Estimates, from a fitted model

Columns: ML-estimated elastic constant C11 [GPa]; ML-estimated Youngs modulus [GPa]; ML-estimated ΔH_f [eV/atom]
Gd3Cu4 97, 58, -0.23
Y7Co3Si4O23 269, 198, -3.26
Mg0.94Mn0.06O2H2 (P-3m1, no. 164) 154, 87, -1.88
Ti1.04NbNi0.96 238, 163, -0.26
Co8Hg41 76, 34.9, 0.07
Sn0.8Co6.32Mo0.792Re0.088 (Pm-3m) 248, 211, 0.01
Mg3HgH8 70, 63, -0.10
Ti0.35V0.65 161, 82, -0.03
V0.04Ta0.96 267, 179, -0.02
In0.8Sc0.2N 230, 155, -0.47
Ho0.5Er0.5PO4 277, 165, -3.38
Br2O3Rb4Se2 33.1, 21.2, -1.55
GaSe0.99S0.01 104, 47.6, -0.88
H3NaCr2O8 59, 36.7, -1.52
Lu0.75Er0.25Si1.67 176, 155, -0.67
SnW2F16 25.7, 27.1, -2.59